Neural-network predictions for known or invented materials (not first-principles results).

[ML-r2SCAN with hybrid band edges] interface between a-Hf0.5Zr0.5O1.71N0.19 and InP (remark: a learned potential made the glass; this method failed a lab check): CBO (Hf0.5Zr0.5O1.71N0.19 minus InP) = 2.07 eV
[ML-r2SCAN with hybrid band edges] interface between a-Pr2Zn2O5 and GaN (remark: a learned potential made the glass; this method failed a lab check; 4f levels left out): CBO (Pr2Zn2O5 minus GaN) = 0.55 eV
[ML-r2SCAN with hybrid band edges] interface between a-Si0.6Zn0.4O1.6 and monolayer MoS2 (remark: a learned potential made the glass; this method failed a lab check): CBO (Si0.6Zn0.4O1.6 minus MoS2) = 1.91 eV
[ML-r2SCAN with hybrid band edges] interface between a-Si0.6Tb0.4O1.8 and Ge (remark: a learned potential made the glass; this method failed a lab check; 4f levels left out): CBO (Si0.6Tb0.4O1.8 minus Ge) = 3.62 eV